Machine-learning estimates, not calculations

compound; theory; remark; result
P6/mmm LaCu2 (0001)/P63/mmc Ta2GaC (0001) interface; estimated r²SCAN+rVV10; -; separation work 3.9 J m-2
P21/c TaON (100)/Pnma Sr2Ge (100) interface; estimated r²SCAN+rVV10; -; separation work 1.46 J m-2
Pm-3m PrCd (100)/Im-3m V (110) interface; estimated r²SCAN+rVV10; -; separation work 2.91 J m-2
Ibam V6Si5(010) on I4/mmm MoSi2(001); estimated r²SCAN+rVV10; -; separation work 3.32 J m-2
Pmmn Ag3Sn (100)/Immm Na2PtO2 (011) interface; estimated r²SCAN+rVV10; this method failed a lab check: work of separation; separation work 0.67 J m-2
I4/mmm BaO2(001) on I-4 Cu2ZnSnS4(100); estimated r²SCAN+rVV10; -; separation work 0.33 J m-2
NiAl (110) on a SnO2-terminated BaSnO3 (001) substrate; estimated r²SCAN+rVV10; this method failed a lab check: a work of adhesion's change between two substrates; ideal work of separation (W_sep) 2.23 J m-2
Fm-3m DyH2(111) on F-43m InSb(111)B; estimated r²SCAN+rVV10; this method failed a lab check: work of separation; separation work 1.21 J m-2
Fm-3m InTe (111)/Fd-3m LiGa (110) interface; estimated r²SCAN+rVV10; -; separation work 0.8 J m-2
Fm-3m CsF(100) on I4/mmm XeF2(101); estimated r²SCAN+rVV10; -; separation work 0.27 J m-2
P21/m Pt6Si5 (001)/P63/mmc Ru (0001) interface; estimated r²SCAN+rVV10; -; separation work 4.54 J m-2
Pm-3m TiTc (111)/Pa-3 PdAs2 (111) interface; estimated r²SCAN+rVV10; -; separation work 4.7 J m-2
P63mc CdSe (10-10)/I4/mmm RbAgO (110) interface; estimated r²SCAN+rVV10; -; separation work 0.41 J m-2
Fd-3m YPt2(100) on I41/a CaZnF4(001); estimated r²SCAN+rVV10; this method failed a lab check: work of separation; separation work 1.73 J m-2
Fd-3m PrMg2 (100)/I41md TaP (001) interface; estimated r²SCAN+rVV10; -; separation work 3.25 J m-2
Sc(0001) on NbC(110) (rock salt structure); estimated r²SCAN+rVV10; this method has passed no lab check, and failed one on pairs that react; ideal work of separation (W_sep) 4.69 J m-2
Pnma TiSi (001)/Pm-3m RuAl (111) interface; estimated r²SCAN+rVV10; -; separation work 5.12 J m-2
P63mc CdSe (10-10)/P63/mmc Mg3BN3 (10-12) interface; estimated r²SCAN+rVV10; -; separation work 0.94 J m-2
R-3c RhF3 (01-12)/C2/m MgV2O6 (001) interface; estimated r²SCAN+rVV10; -; separation work 0.83 J m-2
R-3m PdCoO2 (0001)/Fddd RuGa2 (001) interface; estimated r²SCAN+rVV10; this method failed a lab check: work of separation; separation work 5.11 J m-2
Ir (111) on a KCl (110) substrate; estimated r²SCAN+rVV10; this method failed a lab check: a work of adhesion's change between two substrates; ideal work of separation (W_sep) 0.55 J m-2
Al (001) on a TaSi2 (10−11) substrate; estimated r²SCAN+rVV10; this method has passed no lab check, and failed one on pairs that react; ideal work of separation (W_sep) 2.63 J m-2
NiAl(110) on WO2(111) (tugarinovite structure); estimated r²SCAN+rVV10; this method has passed no lab check, and failed one on pairs that react; ideal work of separation (W_sep) 1.96 J m-2
I4/mmm MoSi2 (001)/R-3 Y6WO12 (11-20) interface; estimated r²SCAN+rVV10; this method failed a lab check: work of separation; separation work 1.16 J m-2